Estimated by a model fitted to DFT

| Compound | Theory | Remark | Separation work [J/m2] |
|---|---|---|---|
| Hf$_5$Te$_4$(110) (I4/m) deposited on Cu$_2$CdSnTe$_4$(101) (I-42m) | ML-estimated r²SCAN+rVV10 | this method failed a lab check: work of separation | 0.99 |
| MgPd(100) (Pm-3m) deposited on Mg(0001) (P6$_3$/mmc) | ML-estimated r²SCAN+rVV10 | - | 2.9 |
| IrO$_2$(101) (P4$_2$/mnm) deposited on NaF(100) (Fm-3m) | ML-estimated r²SCAN+rVV10 | this method failed a lab check: work of separation | 0.49 |
| Xe(100) (Fm-3m) deposited on Cu$_2$CdSnS$_4$(001) (I-42m) | ML-estimated r²SCAN+rVV10 | - | 0.18 |